According to ML-r²SCAN, barium manganese oxide (Ba2Mn15O32) (R-3, No. 148) has an estimated bandgap of 1.36 eV.